formula, functional, remark, conduction-band offset (second layer minus the first layer) [eV]
β-(In0.25Ga0.75)2O3–β-AlIn0.25Ga0.75O3 heterointerface on β-Ga2O3(001), an ML model of a dielectric-dependent hybrid + spin-orbit coupling, this method failed a lab check, 0.87
β-Al0.25In0.25Ga1.5O3–β-AlIn0.25Ga0.75O3 heterointerface on β-Al1.25In0.25Ga0.5O3(010), an ML model of a dielectric-dependent hybrid + spin-orbit coupling, this method failed a lab check, 0.65
AgSbO3/KTaO3 on SrHf0.5Ge0.5O3(001), an ML model of a dielectric-dependent hybrid + spin-orbit coupling, this method failed a lab check, 2.02
β-(Al0.75In0.25)2O3–β-AlIn0.5Ga0.5O3 heterointerface on β-In0.25Ga1.75O3(001), an ML model of a dielectric-dependent hybrid + spin-orbit coupling, this method failed a lab check, -0.64
La0.5Y0.5ScO3–K0.5Na0.5TaO3 heterointerface on LaAl0.75Sc0.25O3(001), an ML model of a dielectric-dependent hybrid + spin-orbit coupling, this method failed a lab check, -2.53
PbZrO3–Ba0.5Sr0.5Zr0.25Hf0.75O3 heterointerface on SrTiO3(001), an ML model of a dielectric-dependent hybrid + spin-orbit coupling, this method failed a lab check, 1.30
YScO3/K0.5Na0.5NbO3 on SrTiO3(001), an ML model of a dielectric-dependent hybrid + spin-orbit coupling, this method failed a lab check, -3.68
β-(In0.125Ga0.875)2O3–β-Al0.75In0.5Ga0.75O3 heterointerface on β-Al1.25In0.5Ga0.25O3(−201), an ML model of a dielectric-dependent hybrid + spin-orbit coupling, this method failed a lab check, 0.28
Ba0.5Sr0.5ZrO3–Sr0.5Pb0.5HfO3 heterointerface on PbSnO3(001), an ML model of a dielectric-dependent hybrid + spin-orbit coupling, this method failed a lab check, -0.11
La0.5Bi0.5Al0.25Sc0.75O3–NaSbO3 heterointerface on PbSnO3(001), an ML model of a dielectric-dependent hybrid + spin-orbit coupling, this method failed a lab check, -2.23
SrHfO3–K0.5Ag0.5TaO3 heterointerface on PrScO3(001), an ML model of a dielectric-dependent hybrid + spin-orbit coupling, this method failed a lab check, -2.22
SrZrO3/PbHfO3 on NdScO3(001), an ML model of a dielectric-dependent hybrid + spin-orbit coupling, this method failed a lab check, -1.30
PbTiO3–Ba0.5Sr0.5Sn0.75Ge0.25O3 heterointerface on Ba0.5Ca0.5SnO3(001), an ML model of a dielectric-dependent hybrid + spin-orbit coupling, this method failed a lab check, -0.67
β-Al0.75In0.5Ga0.75O3/β-Ga2O3 on β-Al0.25Ga1.75O3(010), an ML model of a dielectric-dependent hybrid + spin-orbit coupling, this method failed a lab check, 0.07
β-(Al0.375Ga0.625)2O3–β-AlGaO3 heterointerface on β-AlIn0.25Ga0.75O3(−201), an ML model of a dielectric-dependent hybrid + spin-orbit coupling, this method failed a lab check, 0.26
KTaO3–LaScO3 heterointerface on K0.5Ag0.5NbO3(001), an ML model of a dielectric-dependent hybrid + spin-orbit coupling, this method failed a lab check, 2.62
β-AlIn0.25Ga0.75O3/β-Al0.5In0.5GaO3 on β-AlGaO3(−201), an ML model of a dielectric-dependent hybrid + spin-orbit coupling, this method failed a lab check, -0.59
β-Al0.75In0.25GaO3–β-AlGaO3 heterointerface on β-AlGaO3(001), an ML model of a dielectric-dependent hybrid + spin-orbit coupling, this method failed a lab check, 0.58
β-Al0.5Ga1.5O3/β-Al1.25In0.5Ga0.25O3 on β-Al0.5In0.25Ga1.25O3(001), an ML model of a dielectric-dependent hybrid + spin-orbit coupling, this method failed a lab check, 0.11
CaHfO3–Ba0.5Pb0.5ZrO3 heterointerface on AgNbO3(001), an ML model of a dielectric-dependent hybrid + spin-orbit coupling, this method failed a lab check, -1.68
BiLuO3/La0.5Bi0.5In0.5Lu0.5O3 on La0.5Y0.5Ga0.25Sc0.75O3(001), an ML model of a dielectric-dependent hybrid + spin-orbit coupling, this method failed a lab check, 0.26
AgNbO3–K0.5Na0.5NbO3 heterointerface on CaSnO3(001), an ML model of a dielectric-dependent hybrid + spin-orbit coupling, this method failed a lab check, 0.09
BiLuO3–KTaO3 heterointerface on SrSnO3(001), an ML model of a dielectric-dependent hybrid + spin-orbit coupling, this method failed a lab check, -0.85
LaSc0.75In0.25O3–PbSnO3 heterointerface on NaTa0.25Nb0.75O3(001), an ML model of a dielectric-dependent hybrid + spin-orbit coupling, this method failed a lab check, -2.86
PbSnO3–La0.5Y0.5ScO3 heterointerface on LaScO3(001), an ML model of a dielectric-dependent hybrid + spin-orbit coupling, this method failed a lab check, 2.61
β-(Al0.375Ga0.625)2O3–β-AlGaO3 heterointerface on β-Al1.25Ga0.75O3(010), an ML model of a dielectric-dependent hybrid + spin-orbit coupling, this method failed a lab check, 0.33
β-AlGaO3–β-(Al0.75In0.25)2O3 heterointerface on β-Al0.25Ga1.75O3(001), an ML model of a dielectric-dependent hybrid + spin-orbit coupling, this method failed a lab check, -0.12
β-(Al0.375Ga0.625)2O3–β-Al0.75In0.25GaO3 heterointerface on β-Al1.5Ga0.5O3(001), an ML model of a dielectric-dependent hybrid + spin-orbit coupling, this method failed a lab check, -0.31
β-(In0.125Ga0.875)2O3–β-AlGaO3 heterointerface on β-Al0.75Ga1.25O3(−201), an ML model of a dielectric-dependent hybrid + spin-orbit coupling, this method failed a lab check, 0.97
β-Al0.75Ga1.25O3/β-Al1.25Ga0.75O3 on β-Al0.25Ga1.75O3(010), an ML model of a dielectric-dependent hybrid + spin-orbit coupling, this method failed a lab check, 0.52
SrHfO3/Ca0.5Pb0.5SnO3 on PbSnO3(001), an ML model of a dielectric-dependent hybrid + spin-orbit coupling, this method failed a lab check, -2.05
SrHfO3–SrGeO3 heterointerface on Sr0.5Pb0.5Zr0.75Ge0.25O3(001), an ML model of a dielectric-dependent hybrid + spin-orbit coupling, this method failed a lab check, -3.64